| Compound | Symmetry | Theory | B0 [GPa] |
|---|---|---|---|
| Be5CuO6 | C2/m, monoclinic | ML-r2SCAN meta-GGA | 217 |
| As8LaNi6Pd6Zr | P-6m2, hexagonal | ML-r2SCAN meta-GGA | 148 |
| CoNaS2 | P63/mmc, hexagonal | ML-r2SCAN+U | 76 |
| CuMgHgAlSe4 | I-4 | ML-r2SCAN+rVV10 | 61 |